Values estimated by a neural network for materials that may not exist (not calculations).

With ML-r2SCAN+U+rVV10, we obtain for Mg2TiCl6 (Pnnm, No. 58) an electron effective mass of 15.3 m_e.
With ML-DFT-r2SCAN, we obtain for HfTi2SnO8 (P-43m, No. 215) an electron effective mass of 3.5 m_e.
Calculations on Pr20Cu9O40 (P-1) with ML-DFT-r2SCAN yield an electron effective mass of 5.5 m_e.
With ML-r2SCAN+U, we obtain for Li5CrCl8 (Cmmm, No. 65) an electron effective mass of 7.6 m_e.
Calculations on LiAl2PN4 (I-42m, No. 121) with ML-DFT-r2SCAN yield an electron effective mass of 0.47 m_e.
With ML-r2SCAN+rVV10, we obtain for CsKAsH (I-4m2, No. 119) an electron effective mass of 0.30 m_e.
With ML-r2SCAN+U, we obtain for CuMn(SO4)2 (C2/m, No. 12) an electron effective mass of 5.6 m_e.
With ML-r2SCAN+U, we obtain for V(SO4)2 (vanadium disulfate) (P1, No. 1) an electron effective mass of 8.1 m_e.
Calculations on Ba5Re2O10 (P63/mmc, No. 194) with ML-DFT-r2SCAN yield an electron effective mass of 4.2 m_e.
With ML-DFT-r2SCAN, we obtain for Ra2LuTaO6 (Fm-3m, No. 225) an electron effective mass of 0.72 m_e.
Calculations on NaSr3O3F (I-43m, No. 217) with ML-DFT-r2SCAN yield an electron effective mass of 0.45 m_e.
With ML-DFT-r2SCAN, we obtain for KOsOF4 (C2/m, No. 12) an electron effective mass of 10.6 m_e.
Calculations on NdLaO4 (C2/c) with ML-DFT-r2SCAN yield an electron effective mass of 1.09 m_e.
With ML-r2SCAN+rVV10, we obtain for Rb3NpS4 (Pm) an electron effective mass of 7.6 m_e.
With ML-r2SCAN+U, we obtain for Ba2MnZrO6 (Fm-3m, No. 225) an electron effective mass of 0.82 m_e.
Calculations on Mg(OH)Br (magnesium hydroxide bromide) (C2/m, No. 12) with ML-DFT-r2SCAN yield an electron effective mass of 0.34 m_e.
Calculations on Y3Ga5PbO14 (P321, No. 150) with ML-DFT-r2SCAN yield an electron effective mass of 0.49 m_e.
With ML-r2SCAN+rVV10, we obtain for C12F18Br4 (Cc) an electron effective mass of 5.4 m_e.
Calculations on K10LaAl7O17 (P4332) with ML-DFT-r2SCAN yield an electron effective mass of 0.50 m_e.
With ML-r2SCAN+rVV10, we obtain for K2As2S6 (Immm) an electron effective mass of 0.74 m_e.
Calculations on K4Rb2Cd2FeCl12 (P-1, No. 2) with ML-r2SCAN+U+rVV10 yield an electron effective mass of 5.8 m_e.
With ML-r2SCAN+U, we obtain for SrLa2MnO6 (P21/c, No. 14) an electron effective mass of 3.1 m_e.
With ML-r2SCAN+rVV10, we obtain for Cs2HgBr2F2 (I4/mmm, No. 139) an electron effective mass of 0.54 m_e.
With ML-DFT-r2SCAN, we obtain for Mg2Cr3GeS8 (R-3m, No. 166) an electron effective mass of 0.70 m_e.
Calculations on AgCoPO4 (I-4, No. 82) with ML-r2SCAN+U yield an electron effective mass of 0.56 m_e.
Calculations on Li2ScIO6 (R3, No. 146) with ML-DFT-r2SCAN yield an electron effective mass of 0.90 m_e.
With ML-r2SCAN+rVV10, we obtain for K4TbGd3Si4S16 (P21) an electron effective mass of 13.4 m_e.
With ML-r2SCAN+rVV10, we obtain for RbAgNpCl6 (P-31c) an electron effective mass of 40 m_e.
Calculations on In2SiBrF7 (C2/m) with ML-HSE06 with spin-orbit coupling where it matters, over all directions yield an electron effective mass of 0.70 m_e.
With ML-r2SCAN+U, we obtain for RbK2NpCl6 (P21/c, No. 14) an electron effective mass of 34 m_e.
With ML-DFT-r2SCAN, we obtain for Ba2V2SiAs2O14 (F222) an electron effective mass of 8.1 m_e.
With ML-r2SCAN+rVV10, we obtain for C3H7N5O6 (P-1) an electron effective mass of 10.5 m_e.